Neural-network predictions for materials that may not exist (not simulated directly).

Task: estimate the ML-r2SCAN result for a-Ti0.44Al0.31Nb0.25O1.97 (remark: a learned potential made the glass).
Answer: static dielectric constant ε0 20